Calculated results with some random noise added

approximate HSE gives Vac_O in ferroelectric orthorhombic HfO2 a (−1/−2) defect level above the top of the valence band of 4.66 eV.